Neural-network predictions for materials that may not exist (not first-principles results).

GdRhO3 (Amm2), (010) surface
functional: ML-r²SCAN
ionization potential: 4.81 eV

AcTaO4 (010) (C2/c, monoclinic)
functional: ML-r2SCAN+rVV10
ionization potential: 6.91 eV

BaPbI2F2 (P4/nmm), (112) surface
functional: ML-r2SCAN+rVV10
ionization potential: 5.76 eV

Nd3RuO7 (010) (Amm2, orthorhombic)
functional: ML-r²SCAN
remark: 4f levels left out
ionization potential: 4.66 eV